Estimates for ideal, clean interfaces

formula, functional, remark, result
film of cubic NdHg (111) on rhombohedral NiBr2 (0001), ML-estimated r²SCAN+rVV10, this method failed a lab check: work of separation, work of separation per unit area 0.91 J m-2
film of orthorhombic TiSi (110) on orthorhombic YCrO3 (100), ML-estimated r²SCAN+rVV10, this method failed a lab check: work of separation, work of separation per unit area 2.29 J m-2
film of cubic TmIn3 (110) on orthorhombic Ca3SiO (100), ML-estimated r²SCAN+rVV10, this method failed a lab check: work of separation, work of separation per unit area 1.59 J m-2
film of orthorhombic Cu3Sn (001) on cubic CaO (100), ML-estimated r²SCAN+rVV10, this method failed a lab check: work of separation, work of separation per unit area 0.66 J m-2
film of cubic Ta3Al2C (100) on cubic Co (100), ML-estimated r²SCAN+rVV10, -, work of separation per unit area 4.49 J m-2
film of cubic VTc (110) on orthorhombic BiNbO4 (100), ML-estimated r²SCAN+rVV10, this method failed a lab check: work of separation, work of separation per unit area 2.4 J m-2
Fm-3m Pd(100) on C2 Ni5Ge3(110), ML-estimated r²SCAN+rVV10, -, work of separation per unit area 3.75 J m-2
film of cubic YAg (111) on orthorhombic Cr3C (010), ML-estimated r²SCAN+rVV10, -, work of separation per unit area 3.61 J m-2
P4/mbm Nb3B2(100) on Fm-3m DyH2(111), ML-estimated r²SCAN+rVV10, -, work of separation per unit area 2.54 J m-2
film of trigonal SiTe2 (10-10) on cubic PbTe (100), ML-estimated r²SCAN+rVV10, this method failed a lab check: work of separation, work of separation per unit area 0.25 J m-2
film of orthorhombic BiTi8O7 (010) on orthorhombic ZnSb (010), ML-estimated r²SCAN+rVV10, this method failed a lab check: work of separation, work of separation per unit area 1.22 J m-2
film of orthorhombic YGe3 (021) on rhombohedral Ni3S2 (01-12), ML-estimated r²SCAN+rVV10, -, work of separation per unit area 2.34 J m-2
film of orthorhombic ScSi (010) on tetragonal ZrSiO4 (100), ML-estimated r²SCAN+rVV10, this method failed a lab check: work of separation, work of separation per unit area 1.03 J m-2
film of tetragonal ZnSnP2 (100) on cubic RbGeI3 (100), ML-estimated r²SCAN+rVV10, -, work of separation per unit area 0.63 J m-2
Fm-3m Cu(110) on I4/mmm Gd2BiO2(103), ML-estimated r²SCAN+rVV10, -, work of separation per unit area 1.53 J m-2
film of cubic Al (110) on cubic RbAu (100), ML-estimated r²SCAN+rVV10, this method failed a lab check: work of separation, work of separation per unit area 1.54 J m-2
film of cubic NbC (100) on orthorhombic Co2Si (100), ML-estimated r²SCAN+rVV10, -, work of separation per unit area 4.28 J m-2
Pnma Cr3C2(001) on P6/mmm ZrB2(0001), ML-estimated r²SCAN+rVV10, -, work of separation per unit area 5.5 J m-2
film of cubic AlSb (110) on cubic BP (100), ML-estimated r²SCAN+rVV10, -, work of separation per unit area 1.64 J m-2
film of cubic TiIr3 (100) on hexagonal NbN (10-10), ML-estimated r²SCAN+rVV10, -, work of separation per unit area 3.77 J m-2
Fm-3m Cu(111) on Cmcm ScGe2(010), ML-estimated r²SCAN+rVV10, -, work of separation per unit area 2.74 J m-2
film of tetragonal Zr2Si (101) on hexagonal MgB2 (0001), ML-estimated r²SCAN+rVV10, -, work of separation per unit area 4.74 J m-2
film of cubic Pb (111) on trigonal PtTe2 (0001), ML-estimated r²SCAN+rVV10, -, work of separation per unit area 0.68 J m-2
film of Pb (111) on lithium niobate-type LiTaO3 (11−20), ML-estimated r²SCAN+rVV10, this method failed a lab check: a work of adhesion's change between two substrates, interface separation energy 0.43 J m-2
film of Ag (111) on FeB-type ZrSi (111), ML-estimated r²SCAN+rVV10, "this method has passed no lab check, and failed one on pairs that react", interface separation energy 2.21 J m-2
film of hexagonal Sc5Ge3 (10-10) on orthorhombic InI (010), ML-estimated r²SCAN+rVV10, this method failed a lab check: work of separation, work of separation per unit area 1.23 J m-2
film of W (100) [Im-3m] on cubic ThNiSn (110), ML-estimated r²SCAN+rVV10, this method failed a lab check: work of separation, work of separation per unit area 3.67 J m-2
film of cubic TlBr (100) on tetragonal InGaAs2 (001) [zincblende (100)], ML-estimated r²SCAN+rVV10, -, work of separation per unit area 0.5 J m-2
film of cubic TaIr3 (100) on orthorhombic CaZrO3 (010), ML-estimated r²SCAN+rVV10, this method failed a lab check: work of separation, work of separation per unit area 3.08 J m-2
film of monoclinic TaSe3 (10-2) on rhombohedral KErS2 (0001), ML-estimated r²SCAN+rVV10, this method failed a lab check: work of separation, work of separation per unit area 0.37 J m-2
film of hexagonal Zn (0001) on cubic Ir (111), ML-estimated r²SCAN+rVV10, -, work of separation per unit area 4.17 J m-2
Pm-3m ScAl3(110) on Im-3m Fe(110), ML-estimated r²SCAN+rVV10, -, work of separation per unit area 3.72 J m-2